rhombohedral As1 Ba3 P1 (space group R-3c, rhombohedral) | ML-r2SCAN | r2SCAN E$_{g}$ w/o SOC: 0.92 eV
tetragonal Al7 O14 Sc1 Sr2 (space group P-42$_{1}$m, tetragonal) | ML-r2SCAN | r2SCAN E$_{g}$ w/o SOC: 5.02 eV
triclinic Ag1 Bi5 O18 Sb4 (space group P1, triclinic) | ML-r2SCAN | r2SCAN E$_{g}$ w/o SOC: 2.50 eV
monoclinic Cs3 F18 Li1 Na2 Si3 (space group P2/c, monoclinic) | ML-r2SCAN | r2SCAN E$_{g}$ w/o SOC: 8.13 eV
rhombohedral Cs4 O12 W1 Zn3 Zr2 (space group R-3m, rhombohedral) | ML-r2SCAN | r2SCAN E$_{g}$ w/o SOC: 2.89 eV
monoclinic C$_{14}$H$_{20}$N$_{2}$O$_{2}$ (space group P2$_{1}$/c, monoclinic) | ML-r2SCAN | r2SCAN E$_{g}$ w/o SOC: 3.19 eV
hexagonal I2 Ra1 (space group P-62m, hexagonal) | ML-r2SCAN | r2SCAN E$_{g}$ w/o SOC: 3.69 eV
tetragonal Bi1 Br2 Ca1 F1 O1 (space group P4/nmm, tetragonal) | ML-r2SCAN | r2SCAN E$_{g}$ w/o SOC: 2.67 eV
La3MoO6(YO3) (space group P63) | ML-r2SCAN | r2SCAN E$_{g}$ w/o SOC: 3.06 eV
triclinic C$_{25}$H$_{27}$P$_{3}$O$_{4}$ (space group P1, triclinic) | ML-r2SCAN | r2SCAN E$_{g}$ w/o SOC: 3.82 eV
orthorhombic La3 O7 Sb1 (space group Cmcm, orthorhombic) | ML-r2SCAN | r2SCAN E$_{g}$ w/o SOC: 3.72 eV
tetragonal B1 Cd1 O4 Sc1 (space group I-4, tetragonal) | ML-r2SCAN | r2SCAN E$_{g}$ w/o SOC: 3.66 eV
CuGaI2Br2 (space group C2) | ML-r2SCAN | r2SCAN E$_{g}$ w/o SOC: 2.08 eV
rhombohedral As1 Cl6 Cs1 K2 (space group R3, rhombohedral) | ML-r2SCAN | r2SCAN E$_{g}$ w/o SOC: 4.08 eV
orthorhombic Ca2 In2 O5 (space group Ima2, orthorhombic) | ML-r2SCAN | r2SCAN E$_{g}$ w/o SOC: 1.73 eV
orthorhombic Ag1 P1 S2 (space group P2$_{1}$2$_{1}$2$_{1}$, orthorhombic) | ML-r2SCAN | r2SCAN E$_{g}$ w/o SOC: 1.81 eV
trigonal Cl8 Hg4 Li2 Na6 S3 Se1 (space group P3, trigonal) | ML-r2SCAN | r2SCAN E$_{g}$ w/o SOC: 2.48 eV
monoclinic Cs2 F10 K3 Na5 (space group C2/m, monoclinic) | ML-r2SCAN | r2SCAN E$_{g}$ w/o SOC: 6.61 eV
Ba6Ni3Sb6Se26 (space group C2) | ML-r2SCAN | r2SCAN E$_{g}$ w/o SOC: 0.55 eV
tetragonal Ba3 S4 Sn1 (space group I4/mmm, tetragonal) | ML-r2SCAN | r2SCAN E$_{g}$ w/o SOC: 1.26 eV
monoclinic Br3 I1 Pt1 (space group Cc, monoclinic) | ML-r2SCAN | r2SCAN E$_{g}$ w/o SOC: 0.86 eV
Cs3Nb3O6(BO3)2 (space group P31m) | ML-r2SCAN | r2SCAN E$_{g}$ w/o SOC: 3.12 eV
orthorhombic Cr2 Pb1 S4 (space group Cccm, orthorhombic) | ML-r2SCAN | r2SCAN E$_{g}$ w/o SOC: 0.88 eV
triclinic H12 I2 N6 P12 Pb1 (space group P-1, triclinic) | ML-r2SCAN | r2SCAN E$_{g}$ w/o SOC: 2.61 eV